Estimates for ideal, clean interfaces

Q: What does estimated r2SCAN+rVV10 give for TiN(001) on MgSiN2(100) (β-NaFeO2 structure) (remark: this method failed its lab check)?
A: The separation work is 1.47 J/m^2.

Task: estimate the estimated r2SCAN+rVV10 result for V$_3$Sb (110) with a Ti$_3$AlN (110) overlayer.
Answer: ideal work of separation (W$_{sep}$) 5.46 J/m^2

Q: What does estimated r2SCAN+rVV10 give for RbMnF$_3$ (100) with a Ba$_2$MgWO$_6$ (110) overlayer?
A: The ideal work of separation (W$_{sep}$) is 1 J/m^2.

Q: What does estimated r2SCAN+rVV10 give for AlTaO$_4$ (010) with a ZnV$_2$O$_6$ (001) overlayer?
A: The ideal work of separation (W$_{sep}$) is 1.62 J/m^2.

Q: What does estimated r2SCAN+rVV10 give for ZnSe (100) with a Ba$_2$CaWO$_6$ (001) overlayer?
A: The ideal work of separation (W$_{sep}$) is 1.32 J/m^2.

Task: estimate the estimated r2SCAN+rVV10 result for CsBr (110) with a FeRh (110) overlayer (remark: this method failed a lab check: work of separation).
Answer: ideal work of separation (W$_{sep}$) 0.65 J/m^2

Task: estimate the estimated r2SCAN+rVV10 result for CuPd(110) on B-ended HfB2(0001) (aluminium diboride structure) (remark: this method has passed no lab check, and failed one on pairs that react).
Answer: separation work 4.11 J/m^2

Task: estimate the estimated r2SCAN+rVV10 result for P-3m1 PtSe2(0001) on P-3m1 Ti2O(10-10).
Answer: ideal work of separation (W$_{sep}$) 2.96 J/m^2

Task: estimate the estimated r2SCAN+rVV10 result for ZnF$_2$ (110) with a V (110) overlayer (remark: this method failed a lab check: work of separation).
Answer: ideal work of separation (W$_{sep}$) 1.88 J/m^2

Q: What does estimated r2SCAN+rVV10 give for Ag$_3$PSe$_4$ (110) with a TiSi$_2$ (010) (Cmcm) overlayer (remark: this method failed a lab check: work of separation)?
A: The ideal work of separation (W$_{sep}$) is 1.7 J/m^2.

Task: estimate the estimated r2SCAN+rVV10 result for ferroelectric orthorhombic HfO$_2$ (210) with a HgIn (01$\bar{1}$2) overlayer (remark: this method failed a lab check: work of separation).
Answer: ideal work of separation (W$_{sep}$) 0.93 J/m^2

Q: What does estimated r2SCAN+rVV10 give for Cu$_2$ZnSiTe$_4$ (110) with a PdAs$_2$ (110) overlayer (remark: this method failed a lab check: work of separation)?
A: The ideal work of separation (W$_{sep}$) is 0.87 J/m^2.

Task: estimate the estimated r2SCAN+rVV10 result for YB$_6$ (110) with a PdAs$_2$ (100) overlayer.
Answer: ideal work of separation (W$_{sep}$) 1.8 J/m^2

Q: What does estimated r2SCAN+rVV10 give for MgAu (110) with a TaSi$_2$ (0001) overlayer?
A: The ideal work of separation (W$_{sep}$) is 2.36 J/m^2.

Task: estimate the estimated r2SCAN+rVV10 result for FeSi (110) with a PdHg (111) overlayer (remark: this method failed a lab check: work of separation).
Answer: ideal work of separation (W$_{sep}$) 2.89 J/m^2

Q: What does estimated r2SCAN+rVV10 give for ThO$_2$ (111) with a La (111) overlayer (remark: this method failed a lab check: a work of adhesion's change between two substrates)?
A: The separation work is 1.12 J/m^2.